A fitted model's guesses

- intermetallic LaZr2Pt (P4_2/n, no. 86), interchange of one Pt atom and one La atom, charge: 0: ML-r²SCAN energy to exchange two nearby atoms 2.58 eV
- Ca2Rh4GaSi3 (P-4m2), Ga and Si on each other's sites, charge: 0: ML-r²SCAN energy to exchange two nearby atoms -0.07 eV
- tin disulfide (SnS2) (P-3m1, no. 164), interchange of one S atom and one Sn atom, charge: 0: ML-r2SCAN+rVV10 energy to exchange two nearby atoms 4.52 eV
- Rb3Ge3BiAs2Se9 (P4/nmm, no. 129), interchange of one Ge atom and one Bi atom, charge: 0: ML-r2SCAN+rVV10 energy to exchange two nearby atoms 0.78 eV